Surrogate-model predictions

ML-predicted HSE06 run on zinc-blende ZnTe, He interstitial, q = +2 finished: rate-limiting migration barrier = 0.74 eV
ML-predicted HSE06 run on GaP (space group F-43m), C migration by the vacancy mechanism, zinc-blende, on P's site, paired with a vacancy of P, charge -2 finished: migration barrier = 2.67 eV
ML-estimated r2SCAN run on CaF2, +1 state of As on the Ca site paired with a Ca vacancy, fluorite-type finished: long-range migration barrier = 2.33 eV
surrogate DFT-HSE06 run on HfO2 (space group P21/c), vanadium migration by the interstitial mechanism, monoclinic, charge +5 finished: migration barrier = 2.18 eV
surrogate r2SCAN run on La2O3 (space group P-3m1), As_int, q = +1, hexagonal finished: activation energy for migration = 1.11 eV
ML-predicted r2SCAN run on 3C-SiC, substitutional Ru on the C sublattice diffusing with a C vacancy in the +2 charge state finished: energy barrier for diffusion (excluding formation) = 5.08 eV
estimated r2SCAN run on TiO2 (space group I41/amd), Fe migration by the vacancy mechanism, anatase, on Ti's site, paired with a vacancy of Ti, charge 0 finished: migration enthalpy = 2.37 eV
ML-r2SCAN run on GeO2 (space group P42/mnm), Br migration by the interstitial mechanism, rutile, charge -1 finished: migration enthalpy = 0.55 eV
estimated HSE06 hybrid DFT run on ordered zinc-blende Si₀.₅Ge₀.₅, vanadium interstitial migration, 1+ charge state finished: migration barrier = 1.11 eV
estimated HSE06 run on Si (space group Fd-3m), interstitial Cl diffusion, diamond-cubic, charge -1 finished: migration barrier = 1.19 eV
ML-estimated r2SCAN run on zinc-blende InP, He(i) [0] finished: hopping barrier for long-range diffusion = 0.82 eV
ML-HSE06 run on Si2N2O (space group Cmc21), Be atom at an interstitial site in charge state 0, orthorhombic finished: activation energy for migration = 1.27 eV